Calculated results with some random noise added

## 4H-silicon carbide (P63mc), aluminum-for-silicon substitution next to an aluminum-for-silicon substitution
approximate HSE06 results
binding energy (positive if they attract) (between neutral defects): 0.52 eV

## m-hafnia, nitrogen in an interstitial position next to a tantalum-for-hafnium substitution
approximate HSE06 results
remark: Ta_Hf–N_i can rearrange into a lower defect; N_i can rearrange into a lower defect
binding energy (positive if they attract) (Ta_Hf(+1) + N_i(+2) → Ta_Hf–N_i(+3)): -0.35 eV

## 2H-WS2 (P63/mmc), C on S's site next to C on S's site
approximate HSE06 results
binding energy (positive if they attract) (C_S(-1) + C_S(-1) → C_S–C_S(-2)): 0.16 eV

## platinum (Fm-3m), diffusion of platinum-site silicon via platinum vacancies, fcc
approximate r2SCAN results
remark: The final single points moved r2SCAN's barrier by -0.10 eV, so it depends on the k-points, or on which electronic state a run finds
migration barrier (in all three dimensions): 0.17 eV